Machine-learning estimates, not calculations

Crystal; Case; Theory; Remark; Transition level below conduction band (+1/0) [eV]
polar orthorhombic HfO2; Ag on Hf's site next to N on O's site; estimated HSE06; shallow levels aren't counted; 4.08